Estimates for ideal, clean interfaces

Task: estimate the ML-r2SCAN+rVV10 result for hexagonal ZrTe(10-10) on top of orthorhombic V3B4(112).
Answer: interface separation energy 1.09 J/m^2

Task: estimate the ML-r2SCAN+rVV10 result for W(110) [Im-3m] on top of cubic LaRh2(111).
Answer: interface separation energy 3.53 J/m^2

Task: estimate the ML-r2SCAN+rVV10 result for P42/mnm RuO2(100) on P6/mmm TaB2(10-11).
Answer: interface separation energy 2.88 J/m^2

Task: estimate the ML-r2SCAN+rVV10 result for R-3m Bi2Te2Se(0001) on Fdd2 Ag2O3(110).
Answer: interface separation energy 1.14 J/m^2